Estimates, from a fitted model

# ML-estimated bulk modulus [GPa]
Ti4AlS3: 130
LiSmTe2: 33
Te2CuP2H24O24: 29
Re0.09Mo0.91Si2: 220
Na6Hg3Te7Se2O31: 61
cubic Mn2AlO4 [Fd-3m, No. 227]: 180
B0.77C0.23N0.67: 280
Ca3Mg2Ga2Sn4O16: 150
CeGe3N5: 150
Ni0.01Mg0.99Al2H8: 19
Gd0.92La0.08Ni0.72Bi1.91: 72
cubic Pr2Ge2O7 [Fd-3m, No. 227]: 210
Na(OsSb3)4: 110
Cs3YH6: 13
La2Zr2S7: 76
Sm6Zr6Zn2Te23: 43